At the ML-r2SCAN level, YAg2F6 (C2/m, monoclinic) shows a predicted band gap of 0.0 eV.
According to ML-r²SCAN+rVV10, Sc4NiPt2 (I4/mmm, tetragonal) has a predicted band gap of 0.0 eV.
According to ML-r²SCAN+U, GaSnP3O11 (R-3c, rhombohedral) has a predicted band gap of 4.4 eV.
According to ML-r²SCAN+rVV10, Y5MnTl2Ag2Te5 (I4/mmm, tetragonal) has a predicted band gap of 0.0 eV.